Estimates, from a fitted model

The ML-estimated high-frequency dielectric constant of CsMnS2O8 (room temperature) is 2.56.
Near room temperature, the ML-estimated optical dielectric constant of ErCl2.97Br0.03 is 1.85.